Estimates, from a fitted model

For each compound: ML-estimated Debye characteristic temperature [K]; ML-estimated melting point T_m [kelvin]; ML-estimated highest zone-centre phonon frequency [cm⁻¹]; ML-estimated thermal conductivity [W/mK]; ML-estimated formation enthalpy [eV atom⁻¹]
SmO6 (P63/mmc) is 264, 700, 1332, 1.4, -1.14
ErNb2Sn2 intermetallic is 260, 1900, 250, 12, -0.44
Lu10.9PdCd2.1 is 189, 1400, 153, 12, -0.30
CsHfNi2 intermetallic is 153, 1300, 246, 15, -0.22
YAgCu4 intermetallic is 290, 1300, 274, 33, -0.22
SrGePt3 is 213, 1600, 238, 18, -0.76
BiAlSe2 (bismuth aluminum selenide) is 183, 1100, 340, 1.3, -0.70
EuSnSbO6 is 424, 1800, 746, 7.6, -2.37
NbInNi2 intermetallic is 231, 1600, 206, 13, -0.25
LuYb9.31O2.69 (lutetium ytterbium oxide) is 190, 1400, 233, 1.2, -1.32
Sr2.45Ni11.55P7 is 403, 1500, 386, 15, -0.75
Ca2Pd12P7 (calcium palladium phosphide) is 254, 1400, 385, 11, -0.72
Al0.35Tl2.65Ni2 is 190, 890, 274, 26, 0.00
SmOPb is 185, 1600, 369, 10, -2.13
NiSnCl (nickel tin chloride) is 255, 890, 277, 25, -0.65
TmCrGe3 (thulium chromium germanide) (P6_3/mmc, hexagonal) is 278, 1300, 287, 4.0, -0.45
ZrCo2Ge (zirconium cobalt germanide) (Fm-3m, cubic) is 394, 1800, 239, 18, -0.60
Ir0.58Rh0.36Se1.98S0.02 is 240, 1400, 283, 3.3, -0.44
SrGa0.17Al0.83Ge (strontium gallium aluminum germanide) is 273, 1300, 366, 11, -0.55
BaRb2GeS4 is 194, 1300, 413, 0.9, -1.49
Nb4Pd0.04Cu0.16SiSb2 is 334, 1900, 399, 9, -0.49
YGeRh is 342, 1900, 238, 12, -1.01
Nb2CSe is 403, 2300, 622, 20, -0.80
DyMn0.05Fe9.95V2 intermetallic is 395, 1500, 340, 9, -0.07
EuPtGa2 intermetallic is 221, 1300, 208, 15, -0.84
HoOs2 intermetallic is 270, 2700, 260, 10, -0.31
ZnNb3 intermetallic is 276, 1800, 260, 16, -0.05
Fe3.3Sn0.4Ge0.6 (iron tin germanide) is 360, 1400, 291, 13, -0.06
LaNi4As12 (lanthanum nickel arsenide) is 351, 1300, 280, 7.0, -0.39
GdVAl4 intermetallic is 449, 1700, 374, 7.7, -0.41
Se0.99Zr0.01 is 151, 490, 246, 1.2, -0.01
Si2GeW5 is 387, 2300, 444, 11, -0.13